These calculated values have been blurred a little, so none is exact.

The approximate HSE06 result for the ΔE (substituting for P in bulk In$_{0.5}$Ga$_{0.5}$P, relative to the main interface site) of oxygen substituted for phosphorus at the interface of In$_{0.5}$Al$_{0.5}$P grown on In$_{0.5}$Ga$_{0.5}$P(001) (1.55×10¹⁴ per cm²) is 0.93 eV.
Within the approximate r²SCAN approximation, the energy difference ΔE (As site in the 2nd Al$_{0.5}$Ga$_{0.5}$As atomic plane minus main interfacial site) for phosphorus substituted for arsenic at the interface of Al$_{0.5}$Ga$_{0.5}$As grown on GaAs(001) (1.56×10¹⁴ per cm²) takes the value about 0.0 eV.
The ΔE (substituting for Si in bulk Si$_{0.75}$Ge$_{0.25}$, relative to the main interface site) for a substitutional Pb impurity (Ge or Si site) at the Si$_{0.75}$Ge$_{0.25}$-on-Si(001) interface (1.69×10¹⁴ per cm²) (remark: the alloy is an ordered stand-in), according to approximate HSE06, is about 0.01 eV.
What does approximate HSE06 give for the energy at the substitutional site in the third Si atomic layer relative to the main interface site of a substitutional Sb impurity (Ge or Si site) at the Si$_{0.5}$Ge$_{0.5}$-on-Si(111) interface (1.95×10¹⁴ per cm²) (remark: the alloy is an ordered stand-in)? about -0.01 eV.
Here the E(Si site, 6th atomic layer of Si$_{0.75}$Ge$_{0.25}$) − E(main interface site) for Sn in place of Ge or Si at the interface of Si on Si0.75Ge0.25(001) (1.66×10¹⁴ per cm²) (remark: the alloy is an ordered stand-in) is given by approximate r²SCAN as about 0.00 eV.
For aluminum occupying germanium or silicon sites at the interface of silicon grown on (001)-oriented Si$_{0.75}$Ge$_{0.25}$ (1.66×10¹⁴ per cm²) (remark: the alloy is an ordered stand-in), we find the approximate r²SCAN ΔE (substituting for Si in bulk Si$_{0.75}$Ge$_{0.25}$, relative to the main interface site) to be about 0.0 eV.
The approximate r²SCAN result for the energy at an interstitial site in the interface with respect to the main interfacial site of H in an interfacial interstitial site of the Ge-on-Si(001) heterostructure (1.69×10¹⁴ per cm²) is 0.0 eV.
For a system consisting of H as an interstitial at the interface of Ge on Si(001) (1.69×10¹⁴ per cm²), the approximate HSE06 energy at an interstitial site in the interface with respect to the main interfacial site is about 0.00 eV.
The ΔE (substituting for Si in Si atomic layer 2, relative to the main interface site) obtained with approximate r²SCAN for the GaP/Si(001) heterojunction with Ge replacing an interfacial Si atom (1.69×10¹⁴ per cm²) is about -0.04 eV.
In this work, the energy difference ΔE (In site in the 2nd In$_{0.5}$Ga$_{0.5}$As atomic plane minus main interfacial site) for Si substituting for Al, Ga or In at the In$_{0.5}$Al$_{0.5}$As/In$_{0.5}$Ga$_{0.5}$As(001) interface (1.44×10¹⁴ per cm²) at the approximate r²SCAN level is about 0.01 eV.
Based on approximate r²SCAN, the site energy w.r.t. the main interface site (substituting for Al, 1st In$_{0.5}$Al$_{0.5}$P atomic layer) for Mn substituting for Al, Ga or In at the In$_{0.5}$Al$_{0.5}$P/In$_{0.5}$Ga$_{0.5}$P(001) interface (1.55×10¹⁴ per cm²) is estimated at about 0.08 eV.
The approximate r²SCAN functional places the relative energy when replacing Ge in the 4th Ge atomic layer (main interface site taken as zero) for the GaAs/Ge(110) heterojunction with Pb replacing an interfacial Ge atom (1.46×10¹⁴ per cm²) at about 0.14 eV.
